Surrogate-model predictions

We ran ML-predicted r2SCAN+rVV10 on CuBS$_{2}$(101) with a K(110) overlayer (remark: this method failed a lab check: work of separation) and found that its work of separation is 0.9 J/m2.